1. hexagonal Co7TlAl42Si6Ge14 (space group P-62m, #189): ML-HSE06 predicted E_gap 0.0 eV
2. In0.9375Al0.0625As0.875Sb0.125/Al0.8125Ga0.1875As0.3125Sb0.6875 heterojunction on a (001) GaAs substrate: ML-HSE06+SOC (remark: this method failed a lab check) VBO (In0.9375Al0.0625As0.875Sb0.125 − Al0.8125Ga0.1875As0.3125Sb0.6875) 0.0 eV